{"compound": "monoclinic Cu2GaGeSbSe6Zn", "space_group": "Cm, #8", "method": "ML-r2SCAN+rVV10", "maximum spin moment within an atomic sphere [μ_B]": 0.5}
{"compound": "tetragonal Al4Co5Mg", "space_group": "P4/mmm, #123", "method": "ML-r2SCAN", "maximum spin moment within an atomic sphere [μ_B]": 0.8}
{"compound": "cubic GdSc6Se8", "space_group": "Fm-3m, #225", "method": "ML-r2SCAN", "maximum spin moment within an atomic sphere [μ_B]": 7.0}
{"compound": "Hf6Co5La", "space_group": "C2/m", "method": "ML-r2SCAN", "maximum spin moment within an atomic sphere [μ_B]": 1.1}